Calculated results with some random noise added

| Formula | Space group | System | Method | Remark | Result |
|---|---|---|---|---|---|
| ordered Hf$_{0.5}$Zr$_{0.5}$O$_{2}$ | Pc | C substitutional on O neighboring a C substitutional on O, an ordered alloy | approximate HSE06 | a level of C_O–C_O may be missing | binding energy E$_{b}$ for (C$_{O}$–C$_{O}$)$^{4-}$ from C$_{O}^{2-}$ + C$_{O}^{2-}$ (isolated defects minus complex) -0.85 eV |
| AlN | - | H interstitial defect neighboring a vacancy on the N sublattice | approximate HSE06 | the atom fills the vacancy | binding energy E$_{b}$ for (V$_{N}$–H$_{i}$)$^{2+}$ from V$_{N}^{+}$ + H$_{i}^{+}$ (isolated defects minus complex) 1.15 eV |
| alpha-Al$_{2}$O$_{3}$ | R$\bar{3}$c | F substitutional on O neighboring a C substitutional on Al | approximate HSE06 | C_Al–F_O(-4) can rearrange into a lower defect; C_Al–F_O(-4) has rearranged away from the named sites; C_Al–F_O(-4) may not be converged; C_Al–F_O can rearrange into a lower defect; the host may rearrange around C_Al(-3) | binding energy E$_{b}$ for (C$_{Al}$–F$_{O}$)$^{4-}$ from C$_{Al}^{3-}$ + F$_{O}^{-}$ (isolated defects minus complex) 5.77 eV |
| Si | - | substitutional Zn impurity neighboring a substitutional Ge impurity | approximate HSE06 | - | binding energy E$_{b}$ for (Ge$_{Si}$–Zn$_{Si}$)$^{0}$ from Ge$_{Si}^{0}$ + Zn$_{Si}^{0}$ (isolated defects minus complex) 0.03 eV |
| monoclinic HfO$_{2}$ | - | Nb substitutional on Hf neighboring a F substitutional on O | approximate HSE06 | some electrons of F_O–Nb_Hf(-3) may be the host's own | binding energy E$_{b}$ for (F$_{O}$–Nb$_{Hf}$)$^{3-}$ from F$_{O}^{-}$ + Nb$_{Hf}^{-}$ + e⁻ (isolated defects minus complex) 0.59 eV |
| zinc-blende SiC | - | vacancy on the C sublattice neighboring a P substitutional on Si | approximate HSE06 | - | binding energy E$_{b}$ for Fermi level at the valence band maximum (isolated defects minus complex) -0.92 eV |